{"formula": "NaLiTa2Se4", "sg": "P-3m1", "xc": "ML-r²SCANh", "static dielectric constant κ": 13.7}
{"formula": "monoclinic AlMgLa3Se7", "sg": "P21", "xc": "ML-r2SCAN", "static dielectric constant κ": 17.6}
{"formula": "monoclinic GaScY2O6", "sg": "P21/c", "xc": "ML-r2SCAN", "static dielectric constant κ": 21.3}
{"formula": "monoclinic K2Ca(SO4)2·Hf2O", "sg": "P21/m", "xc": "ML-r2SCAN", "static dielectric constant κ": 11.0}
{"formula": "orthorhombic GaYS3", "sg": "Ama2", "xc": "ML-r²SCAN and r²SCAN+rVV10", "static dielectric constant κ": 9.2}
{"formula": "triclinic Sn4Na3KS4", "sg": "P1", "xc": "ML-r²SCAN and r²SCAN+rVV10", "static dielectric constant κ": 14.1}
{"formula": "rhombohedral MoLaN3", "sg": "R-3", "xc": "ML-r2SCAN", "static dielectric constant κ": 44.2}
{"formula": "orthorhombic LuKCs2P2", "sg": "Ibam", "xc": "ML-r²SCAN and r²SCAN+rVV10", "static dielectric constant κ": 11.2}
{"formula": "monoclinic SbO5V", "sg": "C2/c", "xc": "ML-r2SCAN", "static dielectric constant κ": 11.5}
{"formula": "monoclinic Nb2Mn3Cu2Cl12", "sg": "P21/c", "xc": "ML-HSE06", "static dielectric constant κ": 7.8}
{"formula": "monoclinic Mg2VO7As", "sg": "Cm", "xc": "ML-r2SCAN", "static dielectric constant κ": 9.9}
{"formula": "triclinic V4PbBa3O14", "sg": "P-1", "xc": "ML-r2SCAN", "static dielectric constant κ": 14.5}
{"formula": "monoclinic TiSc9Ca3Si3N16", "sg": "Pc", "xc": "ML-r²SCAN+U and HSE06", "static dielectric constant κ": 21.9}
{"formula": "NaSi4B2As3", "sg": "P1", "xc": "ML-r²SCAN and r²SCAN+rVV10", "static dielectric constant κ": 12.4}
{"formula": "monoclinic C8H10Br2CoN4O2", "sg": "C2/c", "xc": "ML-r²SCAN+rVV10 and HSE06", "static dielectric constant κ": 4.44}
{"formula": "rhombohedral magnesium carbodiimide (MgCN2)", "sg": "R-3m", "xc": "ML-r²SCANh", "static dielectric constant κ": 7.3}
{"formula": "Ba3SiO5", "sg": "I4/mcm", "xc": "ML-r2SCAN", "static dielectric constant κ": 22.9}
{"formula": "Ag6MgF8", "sg": "R-3", "xc": "ML-r2SCAN", "static dielectric constant κ": 11.4}
{"formula": "HfSnF6", "sg": "P2/c", "xc": "ML-PBE0", "static dielectric constant κ": 17.3}
{"formula": "orthorhombic Ta8Pa4Lu3Gd9O48", "sg": "Cmmm", "xc": "ML-r2SCAN", "static dielectric constant κ": 24.4}
{"formula": "monoclinic Zn3Si2Ag6GeS12", "sg": "P21", "xc": "ML-r²SCAN+rVV10", "static dielectric constant κ": 9.1}
{"formula": "monoclinic C6H8KN5O2", "sg": "C2/c", "xc": "ML-HSE06", "static dielectric constant κ": 4.29}
{"formula": "orthorhombic ZrHf2K3S6F3", "sg": "Pnma", "xc": "ML-r2SCAN", "static dielectric constant κ": 14.8}
{"formula": "monoclinic Ga4SrB2O11", "sg": "Cc", "xc": "ML-PBE0", "static dielectric constant κ": 8.1}